Calculated results with some random noise added

approximate HSE06 predicts that Ga substituting for Al paired with a Si atom occupying an Al site in θ-Al2O3 has a complex binding energy with E_F at the conduction band's bottom of 0.73 eV.
approximate HSE06 predicts that In at a Hf site beside Ca at a Hf site in monoclinic HfO2 (remark: the host may rearrange around Ca_Hf–In_Hf(-1); the host may rearrange around Ca_Hf(0)) has an energy lowering upon pairing, Ca_Hf(0) + In_Hf(-1) → Ca_Hf–In_Hf(-1) of 0.7 eV.
approximate r2SCAN predicts that Ag interstitial carrying total charge 0 in SiO2 (α-quartz, unpaired electrons: 1) (remark: The lowest form's or the saddle's largest moves, in the smaller cell and then in HSE06, add up to over 0.8 Å, so HSE06's value is less sure) has an activation energy for migration (along [0 0 1]) of 0.56 eV.
approximate HSE06 predicts that the Si_B-H_i pair in bulk hexagonal BN has a neutral complex dissociation energy of 4.32 eV.
approximate HSE06 predicts that S on C's site next to interstitial H in diamond has a binding energy evaluated at the valence band's top of -1.01 eV.
approximate HSE06 gives the first-neighbour pair formed by F substituting for O and a single Y atom replacing Zr in monoclinic ZrO2 a fixed-charge binding energy (q = +1) of 0.35 eV.
approximate HSE06 predicts that one Mg atom in place of a host Ti atom with Nb occupying one Ti site as its nearest neighbour in anatase (TiO2) (remark: the host may rearrange around Mg_Ti–Nb_Ti(+1)) has a transition level above valence band (+1/-1) of 0.98 eV.
approximate HSE06 predicts that a N atom occupying an O site next to a P atom occupying a Si site in hafnon, HfSiO4 (remark: N_O–P_Si(+5) may not be converged) has an association energy for N_O(+4) + P_Si(+1) → N_O–P_Si(+5) of -0.59 eV.
approximate r2SCAN predicts that the Fe interstitial in charge state 0 in 4H-SiC (unpaired electrons: 2) has a migration enthalpy (within the (0 0 1) plane) of 1.8 eV.
approximate r2SCAN predicts that Hf atom at an interstitial site, q = +2 in wurtzite GaN (remark: In r2SCAN a form with the displaced host atom further from the guest, or the host further rearranged, lies up to 0.1 eV below the lowest compact form) has a migration barrier (within the (0 0 1) plane) of 1.82 eV.
approximate HSE06 gives interstitial gold diffusion in AlAs (space group F-43m) (zinc-blende, charge -1) a kinetic barrier to long-range diffusion (in all three dimensions) of 1.45 eV.
approximate HSE06 predicts that the O monovacancy as a nearest neighbour of Nb on the Sn sublattice in rutile SnO2 (space group P42/mnm) has a binding energy (positive if they attract) (Nb_Sn(+1) + v_O(+2) → Nb_Sn–v_O(+3)) of -0.92 eV.
approximate HSE06 gives N on S's site in bulk 2H-WS2 a ε(0/-1) − E_V of 0.22 eV.
approximate HSE06 gives a vacancy of O next to a vacancy of Zr in zircon, ZrSiO4 a 0/-2 charge-state transition energy above the VBM of 1.35 eV.
approximate HSE06 predicts that Hf on the Al site paired with a N vacancy in wurtzite AlN (space group P63mc) has a stabilization energy of the pair in Hf_Al(+1) + v_N(+2) → Hf_Al–v_N(+3) of -0.66 eV.
approximate HSE06 gives As substituting for Te next to a P atom occupying a Te site in cubic CdTe a binding energy (Fermi level at mid-gap) of -0.16 eV.
approximate HSE06 predicts that a nearest-neighbor pair of substitutional Zn on the In sublattice and a P atom occupying an In site in zinc-blende InP has a binding energy for P_In(0) + Zn_In(-1) → P_In–Zn_In(-1) of 0.22 eV.
approximate HSE06 predicts that the O vacancy paired with the O vacancy in rutile GeO2 (remark: at or just beyond a band edge in HSE06) has a transition level for 0/-2 relative to the VBM of 3.73 eV.
approximate HSE06 gives the Fe-on-Ga substitution in the first coordination shell of substitutional C on the O site in monoclinic Ga2O3 (remark: the host may rearrange around C_O–Fe_Ga(+6); C_O–Fe_Ga(+6) may not be converged; C_O(+5) may not be converged) a binding energy (positive if they attract) (C_O(+5) + Fe_Ga(+1) → C_O–Fe_Ga(+6)) of 2.25 eV.
approximate HSE06 gives a complex of Na at a Zn site and Na at a Zn site in zinc-blende ZnS (space group F-43m) a 0/-2 level, VBM-referenced of 0.79 eV.
approximate HSE06 predicts that Ge substituting for Y next to Zr replacing an Y atom in bixbyite Y2O3 has a fixed-charge binding energy (q = +2) of -0.27 eV.
approximate HSE06 gives interstitially diffusing S carrying total charge 0 in ZnSe (zinc-blende) a kinetic barrier to long-range diffusion (in all three dimensions) of 0.15 eV.
approximate HSE06 predicts that a nearest-neighbor pair of platinum on the silicon site and gallium substituting for silicon in silicon has a binding energy of the +1 complex of 1.33 eV.
approximate HSE06 predicts that substitutional Hf on the La site next to Y on the La sublattice in A-type La2O3 has a +1/0 ionization level above the VBM of 5.18 eV.
approximate HSE06 predicts that Li in place of one Zn atom next to a missing Zn atom in crystalline InGaZnO4, with Ga and Zn ordered in rows has a binding energy (positive if they attract) (Li_Zn(-1) + v_Zn(-2) → Li_Zn–v_Zn(-3)) of -0.84 eV.
approximate HSE06 gives N on As's site next to interstitial H in zinc-blende GaAs a complex binding energy for total charge 0 of 1.79 eV.
approximate HSE06 predicts that C occupying one S site and the Mo vacancy side by side in 2H-MoS2 (remark: C_S–v_Mo can rearrange into a lower defect) has an energy gain upon C_S(0) + v_Mo(0) → C_S–v_Mo(0) of 2.56 eV.
approximate r2SCAN gives the interstitial Hf atom, q = +4 in In2O3 (bixbyite) (remark: In r2SCAN a form with the displaced host atom further from the guest, or the host further rearranged, lies up to 0.9 eV below the lowest compact form) a migration barrier (in all three dimensions) of 1.93 eV.
approximate HSE06 predicts that Al occupying one Si site and the C-on-Si substitution on neighbouring sites in β-Si3N4 has a neutral-state association energy of 1.13 eV.
approximate HSE06 gives La on Hf's site next to Ta on Hf's site in Hf0.5Zr0.5O2 in hafnia's polar orthorhombic form, with Hf and Zr in alternate (001) planes (remark: some electrons of La_Hf–Ta_Hf(-3) may be the host's own) a location of ε(-2/-3) above the valence band edge of 4.61 eV.
approximate HSE06 predicts that an empty Mg lattice site directly beside one N atom in place of a host O atom in MgO (space group Fm-3m) (remark: N_O–v_Mg can rearrange into a lower defect) has a neutral-state association energy of 2.6 eV.
approximate HSE06 predicts that the V_Be-H_i pair in wurtzite BeO (space group P63mc) has a binding energy (positive if they attract) (between neutral defects) of 7.75 eV.